ML-r²SCAN predicts that WTiN3 (Cm) has a ΔE_f of -1.02 eV atom⁻¹.

ML-r²SCAN predicts that Sc2Zr4Ca3Si9N18 (P63/mmc) has a ΔE_f of -1.54 eV atom⁻¹.

ML-r2SCAN+U predicts that W5O4 (C2/m) has a ΔE_f of -1.13 eV atom⁻¹.

ML-r²SCAN gives HfSr4Se6 (R-3c) a ΔE_f of -2.10 eV atom⁻¹.

ML-r2SCAN+U predicts that Au2Fe2InRbO8 (I41/a) has a ΔE_f of -1.21 eV atom⁻¹.

ML-r²SCAN predicts that Pd4Ru4Cr (I4/mmm) has a ΔE_f of 0.09 eV atom⁻¹.

ML-r²SCAN predicts that Ru2Ca3Ge4 (C2/m) has a ΔE_f of -0.59 eV atom⁻¹.

ML-r²SCAN predicts that Cs3Pr2Cu2N3O11 (I41/amd) has a ΔE_f of -1.58 eV atom⁻¹.